Machine-learning estimates, not calculations

According to ML-HSE06 hybrid DFT, the Ga–Li complex (Ga$_{O}$–Li$_{Ge}$) in quartz-type germanium(IV) oxide (remark: shallow levels aren't counted) has an E$_c$ − ε(−/0) of 1.45 eV.